Crystal; Symmetry; Case; Method; Defect formation energy [eV]
MgLu3Mn4O16; P2; neutral O vacancy, under oxygen-rich conditions; ML-r2SCAN; 0.23
CaLa5B8; I-4; neutral B vacancy, under boron-rich conditions; ML-r2SCAN; 1.20
NiMn3O8; R-3m; neutral O vacancy, O-rich; ML-r2SCAN; 2.00
Ce8Co3ScGe4; R-3m; neutral Co vacancy, under cobalt-rich conditions; ML-r2SCAN+rVV10; 0.57